Machine-learning estimates, not calculations

## polar orthorhombic HfO2, W on Hf's site next to a vacancy of O
ML-predicted HSE06 results
binding energy with pair and constituents neutral: 0.81 eV

## ZrO2, Ge_int [+2], monoclinic
estimated r2SCAN results
hopping barrier for long-range diffusion: 2.84 eV